Neural-network predictions for known or invented materials

Within ML-r²SCAN+rVV10, monolayer MoTe2 on 1T-TaS2 is found to have an unrelaxed W_sep of 0.3 J/m2.
Within ML-r²SCAN+U, As4Mn2O14Si (space group C2/c) (300 K) is found to have a lattice thermal conductivity κ_pure of isotopically pure material of 1.8 W m-1 K-1.